Surrogate-model predictions

estimated r2SCAN+rVV10 gives hexagonal Tc (0001) on a chalcopyrite MgGeP2 (001) substrate (remark: this method failed a lab check: work of separation) a work of separation of 2.96 J/m².

estimated r2SCAN+rVV10 gives P-1 Te3SeO8(001) on P3121 Se(10-10) a work of separation of 0.19 J/m².

estimated r2SCAN+rVV10 predicts that fcc Ag (100) on a tetragonal CuAu (101) substrate has a work of separation of 2.33 J/m².

estimated r2SCAN+rVV10 predicts that cubic RhSi (110) on an orthorhombic ScGe (010) substrate has a work of separation of 2.24 J/m².